Estimates, from a fitted model

Each compound, then its ML-estimated lattice constant a [ångströms]
Ni0.15Zr0.85Ge0.92Te [P4/nmm]: 4.477
Sr4Sm4Zn3PtO15 [P63mc, No. 186]: 10.12
Mn3AgC0.528N0.352 [Pm-3m]: 4.074
MgGePt [F-43m, No. 216]: 6.126
LaBi2BrO4 [P4/mmm, No. 123]: 3.934
intermetallic LaCu4Ni [P6/mmm, No. 191]: 5.092
AlGaF6 [R-3]: 4.972
Ge0.98Sb0.003Zr0.002Te [R3m, No. 160]: 4.275